Approximate values from a learned model for real and hypothetical materials

ML-r2SCAN run on SiO2/HfO2 (amorphous, oxide dipole layer with Pa/P = 75/25) (remark: a learned potential made the glass; this method failed a lab check; the HfO2 is largely crystalline) finished: shift in threshold voltage = -0.322 V
ML-r2SCAN run on SiO2/HfO2 (amorphous, oxide dipole layer with Ta/P = 75/25) (remark: a learned potential made the glass; this method failed a lab check; the HfO2 is largely crystalline) finished: shift in threshold voltage = -0.307 V
ML-r2SCAN run on SiO2/HfO2 (amorphous, oxide dipole layer with La/Sn = 50/50) (remark: a learned potential made the glass; this method failed a lab check; the HfO2 is largely crystalline) finished: shift in threshold voltage = -0.366 V
ML-r2SCAN run on amorphous SiO2/HfO2 with an oxide layer of 75% W and 25% Yb (remark: a learned potential made the glass; this method failed a lab check; the HfO2 is largely crystalline) finished: shift in threshold voltage = -0.144 V
ML-r2SCAN run on amorphous SiO2/HfO2 gate stack with 10.9×10¹⁴ cations/cm² in its NbO_x dipole layer (remark: a learned potential made the glass; this method failed a lab check; the HfO2 is largely crystalline) finished: shift in threshold voltage = -0.238 V
ML-r2SCAN run on SiO2/HfO2 (amorphous, oxide dipole layer with B/Y = 75/25) (remark: a learned potential made the glass; this method failed a lab check; the HfO2 is largely crystalline) finished: shift in threshold voltage = -0.229 V
ML-r2SCAN run on amorphous SiO2/HfO2 with an oxide layer of 75% Li and 25% Ga (remark: a learned potential made the glass; this method failed a lab check; the HfO2 is largely crystalline) finished: shift in threshold voltage = -0.702 V
ML-r2SCAN run on SiO2/HfO2 (amorphous, oxide dipole layer with Lu/Mg = 50/50) (remark: a learned potential made the glass; this method failed a lab check; the HfO2 is largely crystalline) finished: shift in threshold voltage = -0.292 V
ML-r2SCAN run on SiO2/HfO2 (amorphous, oxide dipole layer with Nb/Ge = 75/25) (remark: a learned potential made the glass; this method failed a lab check; the HfO2 is largely crystalline) finished: shift in threshold voltage = -0.188 V
ML-r2SCAN run on SiO2/HfO2 (amorphous, oxide dipole layer with Nb/B = 75/25) (remark: a learned potential made the glass; this method failed a lab check; the HfO2 is largely crystalline) finished: shift in threshold voltage = -0.222 V
ML-r2SCAN run on SiO2/HfO2 (amorphous, oxide dipole layer with Nd/La = 75/25) (remark: a learned potential made the glass; this method failed a lab check; the HfO2 is largely crystalline) finished: shift in threshold voltage = -0.597 V
ML-r2SCAN run on SiO2/HfO2 (amorphous, oxide dipole layer with Y/Nd = 75/25) (remark: a learned potential made the glass; this method failed a lab check; the HfO2 is largely crystalline) finished: shift in threshold voltage = -0.447 V